At the ML-r2SCANh level, monoclinic CaCdSn2O6 (calcium cadmium tin oxide) (space group P2_1/m) shows a clamped-ion dielectric permittivity ε(∞) of 4.04.